Output of a DFT surrogate:

Within ML-r2SCAN+rVV10, KLiInGe2Cl9 (P-1) is found to have an effective mass (holes) of 2.92 m₀.
Within ML-r2SCAN+rVV10 with HSE06 band edges, monoclinic NbSb2(001) on top of trigonal HfS2(0001) (remark: this method failed a lab check) is found to have a Schottky barrier height for electrons of 0.24 eV.
Within ML-DFT (r2SCAN), V in dilute solid solution in aluminum (P63/mmc, No. 194) is found to have an E_sol relative to the pure solute element of -0.62 eV.
Within ML-HSE06 + spin-orbit coupling, CdTe/Zn0.1875Cd0.5Mg0.3125Te on CdTe(001) (remark: this method failed a lab check) is found to have a valence-band edge of the first layer above that of the second layer of 0.15 eV.
Within ML-DFT (r2SCAN), Fe3Ni4Sb4 (P-43m, No. 215) is found to have a G-modulus of 46.9 GPa.
Within an ML model of a dielectric-dependent hybrid + spin-orbit coupling, β-(AlxGa1−x)2O3 (x = 0.75)/β-Al1.25In0.5Ga0.25O3 on β-Al0.75Ga1.25O3(−201) (remark: this method failed a lab check) is found to have a valence-band edge of the first layer above that of the second layer of -0.57 eV.
Within ML-r2SCAN+rVV10, MgHgCl2 (R-3m, No. 166) is found to have a conduction-band effective mass of 0.42 m₀.
Zn7Si9Sb16 (P-4, No. 81) was studied in ML-DFT (r2SCAN), where its estimated Eg equals 0.64 eV.
Within ML-r2SCAN+rVV10, the IrTe2–1L-ZrS3 interface is found to have an ideal work of separation (unrelaxed) of 0.28 J/m2.
Se2H6SnO6 (P-3, No. 147) was studied in ML-r2SCAN+rVV10, where its effective mass (holes) equals 3.4 m₀.
Y5Ni2Pd (I4/mcm) was studied in ML-DFT (r2SCAN), where its ωp equals 2.17 eV.
PtBiAs (P213, No. 198) was studied in ML-DFT (r2SCAN), where its effective mass (holes) equals 0.240 m₀.